At the ML-r2SCAN, averaged at 300 K, over all directions level, TiMnCd₂PbO₈ [P-1] shows a ⟨mh*⟩ of 3.8 m0.
According to ML-HSE06 with spin-orbit coupling where it matters, averaged at 300 K, over all directions, SrBeAsH [P3m1] has a HSE06 mean hole effective mass mh* of 0.51 m0.
According to ML-r2SCAN+rVV10, Cs₄Rb₂Si₃Br₆Cl₁₂ [Fm-3m] has an effective mass (holes) of 2.51 m0.
According to ML-r2SCAN+rVV10, C₁₉H₁₅N₃Se [P-1] has an effective mass (holes) of 7.6 m0.
According to ML-r2SCAN+rVV10, Ba₇Zr₃Ti₃Pb₄S₂₃ [P2₁] has an effective mass (holes) of 1.56 m0.
At the ML-r2SCAN+rVV10 level, PH₄Al(C₂O₄)₂·2H₂O [P6₂22] shows an effective mass (holes) of 8.4 m0.
According to ML-r2SCAN meta-GGA, SrTa₂Si₄O₁₄ [Pc] has an effective mass (holes) of 5.7 m0.
At the ML-r2SCAN+rVV10 level, caesium cadmium triiodide [C2/m] shows an effective mass (holes) of 1.59 m0.
According to ML-r2SCAN meta-GGA, Cu₄HfSe₄ [I-42m] has an effective mass (holes) of 1.49 m0.
At the ML-r2SCAN+rVV10 level, C16H13BrSeS [Cc] shows an effective mass (holes) of 8.7 m0.
According to ML-r2SCAN+U, Ni₄TiGeO₈ [Cm] has an effective mass (holes) of 3.3 m0.
According to ML-r2SCAN meta-GGA, NaLiSn₂N₂ [Pm] has an effective mass (holes) of 0.92 m0.
According to ML-r2SCAN meta-GGA, PdPo₇O₁₆ [P1] has an effective mass (holes) of 4.7 m0.
According to ML-r2SCAN+rVV10, V₃H₁₉Pb₃C₁₄O₁₆ [Cmm2] has an effective mass (holes) of 7.6 m0.
According to ML-r2SCAN+rVV10, Sc2Al4C3F6 [P1] has an effective mass (holes) of 1.48 m0.
According to ML-r2SCAN+rVV10, RbAs₄F₁₃ [C2/c] has an effective mass (holes) of 7.0 m0.